ML-DFT-HSE06 gives substitutional Zn on the Ga site (Zn_Ga) in Ag2GaAlS4 (silver gallium aluminum sulfide) (space group No. 82) (remark: further charges may be stable) a transition level above valence band (0/-1) of 0.22 eV.
ML-r2SCAN with HSE06 band edges predicts that substitutional Ca on the Hf site (Ca_Hf) in BaHfB2O6 (space group No. 167) (remark: further charges may be stable) has a transition level above valence band (0/-1) of 1.08 eV.